Properties predicted by machine learning for real and hypothetical materials (not calculations).

[ML-r2SCAN with HSE06 band edges] AsLaOZn [P4/nmm, No. 129], Nb dopant on a La site (remark: further charges may be stable): (+1/0) donor level above the valence band = 0.63 eV
[ML-r2SCAN+rVV10 with HSE06 band edges] MnZn3Te4 (manganese zinc telluride) [P-4m2, No. 115], native Zn interstitial (remark: further charges may be stable): (+1/0) donor level above the valence band = 1.28 eV
[ML-DD-RSH-CAM] B4BaO10Sc2 [P21/c, No. 14], O vacancy (remark: further charges may be stable): (+1/0) donor level above the valence band = 5.40 eV
[ML-r2SCAN with HSE06 band edges] AsGe2Hg2P3 [C2, No. 5], C dopant on a P site (remark: further charges may be stable): (+1/0) donor level above the valence band = 0.01 eV
[ML-HSE06 hybrid DFT] CaCuGdSe2Te [Cmcm, No. 63], Mn dopant on a Ca site (remark: further charges may be stable): (+1/0) donor level above the valence band = 0.01 eV
[ML-HSE06 hybrid DFT] Ca3AlN3 [P63/m], N vacancy (remark: further charges may be stable): (+1/0) donor level above the valence band = 1.95 eV
[ML-DD-RSH-CAM] La2Zn3P4 (lanthanum zinc phosphide) [P63/mmc, No. 194], P vacancy (remark: further charges may be stable): (+1/0) donor level above the valence band = 0.61 eV
[ML-DD-RSH-CAM] AgAuGeSe3 [Cc, No. 9], Ge on the Au site (remark: further charges may be stable): (+1/0) donor level above the valence band = 0.99 eV
[ML-HSE06 hybrid DFT] BaSr2GaO4F [I4/mcm], Si on Ga's site (remark: further charges may be stable): (+1/0) donor level above the valence band = 5.35 eV
[ML-HSE06 hybrid DFT] HfMg3Sn2O9 (hafnium magnesium tin oxide) [R3c, No. 161], Cl dopant on an O site (remark: further charges may be stable): (+1/0) donor level above the valence band = 4.70 eV
[ML-r2SCAN with HSE06 band edges] magnesium tantalate (MgTa2O6) [Pbcn, No. 60], Ta on the Mg site (remark: further charges may be stable): (+1/0) donor level above the valence band = 4.77 eV
[ML-r2SCAN+rVV10 with HSE06 band edges] MgGa2S4 [P-42m], Si on Ga's site (remark: further charges may be stable): (+1/0) donor level above the valence band = 3.01 eV
[ML-r2SCAN with HSE06 band edges] Ca2PtSnO6 [P21/c], Zn on Sn's site (remark: further charges may be stable): (+1/0) donor level above the valence band = 0.39 eV
[ML-r2SCAN with HSE06 band edges] barium magnesium tungstate (Ba2MgWO6) [Fm-3m, No. 225], F dopant on an O site (remark: further charges may be stable): (+1/0) donor level above the valence band = 3.63 eV
[ML-HSE06 hybrid DFT] MgPSbSi [Cc, No. 9], P vacancy (remark: further charges may be stable): (+1/0) donor level above the valence band = 0.72 eV
[ML-HSE06 hybrid DFT] GeMg2N4Si [Pmn21, No. 31], C dopant on a N site (remark: further charges may be stable): (+1/0) donor level above the valence band = 0.32 eV
[ML-HSE06 hybrid DFT] CsDy3Ga4S2O9 [Pna21], Ga vacancy (remark: further charges may be stable; 4f levels left out): (+1/0) donor level above the valence band = 1.28 eV
[ML-HSE06 hybrid DFT] Sr2CaAl2As4 (strontium calcium aluminum arsenide) [C2/m, No. 12], Al on the Ca site (remark: further charges may be stable): (+1/0) donor level above the valence band = 0.90 eV
[ML-DD-RSH-CAM] CsSeCAs [Pnma], C vacancy (remark: further charges may be stable): (+1/0) donor level above the valence band = 0.89 eV
[ML-HSE06 hybrid DFT] SSeZn2 [P3m1, No. 156], native S interstitial (remark: further charges may be stable): (+1/0) donor level above the valence band = 0.26 eV
[ML-HSE06 hybrid DFT] CdGaSbSe [R3m, No. 160], Pt dopant on a Ga site (remark: further charges may be stable): (+1/0) donor level above the valence band = 0.23 eV
[ML-r2SCAN with HSE06 band edges] lanthanum orthoferrite (LaFeO3) [Pnma, No. 62], vanadium dopant on a La site (remark: further charges may be stable): (+1/0) donor level above the valence band = 1.95 eV
[ML-r2SCAN+rVV10 with HSE06 band edges] Rb3SnS3 (rubidium tin sulfide) [C2/m, No. 12], S vacancy (remark: further charges may be stable): (+1/0) donor level above the valence band = 0.77 eV
[ML-DD-RSH-CAM] BiBO (BiB3O6) [P21/c, No. 14], Cl dopant on an O site (remark: further charges may be stable): (+1/0) donor level above the valence band = 5.11 eV